* C₈H₂₀BLiO₄ (P2₁2₁2): ML-hybrid DFT (HSE06) electronic dielectric constant 2.15